Surrogate-model predictions

PbSe(100) covered by LuMg(100) by ML-r2SCAN+rVV10 (remark: this method failed a lab check: work of separation) => work of separation 2.51 J/m²